These calculated values have been blurred a little, so none is exact

approximate HSE06 gives Y at a site normally held by Hf adjacent to Ta on the Hf sublattice in polar orthorhombic HfO2 (remark: some electrons of Ta_Hf–Y_Hf(-6) may be the host's own; Ta_Hf–Y_Hf(-6) may not be converged; some electrons of Ta_Hf(-5) may be the host's own; Ta_Hf(-5) may not be converged) a complex binding energy, Ta_Hf(-5) + Y_Hf(-1) → Ta_Hf–Y_Hf(-6) of 0.08 eV.
approximate HSE06 predicts that a carbon atom occupying an oxygen site paired with a Sn_Si substitution in quartz (SiO2) (P3221) has a binding energy in the neutral charge state of 0.51 eV.
approximate HSE06 gives a vacancy left by a missing C atom directly beside the S_C substitutional defect in diamond an equilibrium binding energy at the conduction band's bottom of 9.29 eV.
approximate HSE06 gives Si substituting for Al adjacent to one Cl atom in place of a host O atom in α-Al2O3 a defect-pair binding energy for Cl_O(+1) + Si_Al(-1) → Cl_O–Si_Al(0) of 1.13 eV.
approximate HSE06 gives a vacancy on the silicon site beside tellurium in place of one silicon atom in silicon (remark: the host may rearrange around v_Si(-2)) a charge-conserving binding energy for Te_Si(0) + v_Si(-2) → Te_Si–v_Si(-2) of 2.54 eV.